ZnCaCo₂Fe₂O₇ [P1, no. 1] by ML-r2SCAN+U shifted to the HSE06 gap => real refractive index (589 nm) 2.17
RhPtCu₆ [P4/mmm, no. 123] by ML-DFT-r2SCAN => sound velocity v_T (shear mode) 2.13 km s⁻¹
MnSnGeO5 [C2/c] by ML-r2SCAN+U shifted to the HSE06 gap => ν_d 33.9
C₁₂H₁₅I₃O₄ [I4, no. 79] by ML-r2SCAN+rVV10 => average volume per atom 11.7 Å3/atom